ML-r²SCAN predicts that the Zn–Bi antisite pair in cubic BiZn in Pm3̄m (charge: 0) has an energy to exchange two nearby atoms of 0.98 eV.
ML-r2SCAN+rVV10 predicts that the K–S antisite pair in orthorhombic KCuNpS₃ in Cmcm (charge: 0) has an energy to exchange two nearby atoms of 5.15 eV.
ML-r2SCAN+U gives the Ti–V antisite pair in cubic TiV₂O₄ in Fd3̄m (charge: 0) an energy to exchange two nearby atoms of 0.89 eV.
ML-r2SCAN+rVV10 predicts that the As–S antisite pair in trigonal PbAsS₃ in P3̄1m (charge: 0) has an energy to exchange two nearby atoms of 1.74 eV.